Learned estimates of DFT results (not first-principles results)

Calculations on B4BeHo (Cmmm, #65) with ML-r²SCAN yield a resistivity at 300 K of 10.9 μΩ cm.

With ML-HSE, we obtain for a missing Sr atom (v(Sr)) in CrHgSeSr2Te3 (Cm, #8) (remark: further charges may be stable) a transition level above valence band (0/-1) of 0.14 eV.

Calculations on Fe(110) on NaCl(001) (rock salt structure) with ML-r²SCAN+rVV10 (remark: this method failed a lab check) yield a work of separation of 0.47 J/m².

With ML-HSE06+SOC, we obtain for the InAlAs (In fraction 0.625)/In0.875Ga0.125As0.3125P0.6875 interface, (001) orientation, at the in-plane lattice constant of In0.9375Ga0.0625P (remark: this method failed a lab check) a hole barrier from the first layer into the second of 0.12 eV.

Calculations on LaN3Sr (P-6, #174) with ML-r²SCAN yield an energy of formation of -0.92 eV per atom.

Calculations on an Al3LiRh(101) slab (Cmcm, #63) with ML-r²SCAN yield a work function of 3.89 eV.

Calculations on the Ga–Zr exchange defect in Ga4Zr5 (P6_3/mcm, #193) (charge: 0) with ML-r²SCAN yield an energy to exchange two nearby atoms of 1.92 eV.

With ML-r²SCAN+rVV10 with HSE06 band edges, we obtain for a H interstitial (H(i)) in Cu6NbTe8V (P-42m, #111) (remark: further charges may be stable) a transition level above valence band (+1/0) of 0.44 eV.

With ML-r²SCAN+rVV10, we obtain for a GdTe2Tl(0001) slab (R-3m, #166) (from the bulk band edges) an ionization potential of 3.40 eV.

With ML-r²SCAN, we obtain for a RuSeTe(001) slab (Pbca, #61) a surface energy of 0.89 J/m².

Calculations on amorphous Y51Ba49 oxide with ML-r²SCAN+rVV10 (remark: a learned potential made the glass) yield a Young's modulus of 58 GPa.

With ML-r²SCAN+rVV10 with HSE06 band edges, we obtain for CuPd(110) on Bi2O3(−101) (bismite structure) an electron barrier of 1.74 eV.

With ML-r²SCAN with HSE06 band edges, we obtain for Sn-site Al (Al(Sn)) in AsPSnZn (I2_12_12_1, #24) (remark: further charges may be stable) a transition level above valence band (0/-1) of 0.02 eV.

With ML-r²SCAN, we obtain for a-Si27.7Ta8.3O39.7N24.3 (remark: a learned potential made the glass) a formation energy of -2.09 eV/atom.

With ML-r²SCAN, we obtain for the (0001) surface of Ta3Mn8Zn (P3m1) a surface energy of 2.22 J/m².

Calculations on a neutral Nb vacancy in Nb3Pd7Te2 (Immm) (Nb-rich) with ML-r²SCAN yield a defect formation energy of 1.98 eV.

Calculations on ML BiOBr/Au(110) with ML-r²SCAN+rVV10 with HSE06 band edges (remark: this method failed a lab check) yield an electron barrier of -0.28 eV.

Calculations on Ag alloyed with Br (T = 800 K) with ML-r²SCAN yield a free energy of segregation to grain boundaries of -0.50 eV.

With ML-r²SCAN, we obtain for NiGe on F-terminated diamond(110) an interface energy of -3.35 J/m².

With ML-r²SCAN, we obtain for As2InPt7 (P4/mbm, #127) an estimated band gap of 0.00 eV.

With ML-BEEF-vdW, on RPBE's structures, we obtain for a Li3Sr(111) slab (Fm-3m, #225) an adsorption energy of S by BEEF-vdW of -3.22 eV.

Calculations on the (010) surface of Na3Ca3As2PO12 (Cmcm) with ML-r²SCAN yield a surface energy of 0.74 J/m².

With ML-r²SCAN+rVV10, we obtain for Cu12NiP6Rh2 (Cmm2) an energy of formation of -0.18 eV per atom.

Calculations on CaGe2O7Zr (R3m, #160) (T = 300 K) with ML-r²SCAN yield an isotopically pure lattice thermal conductivity of 2.98 W/(m K).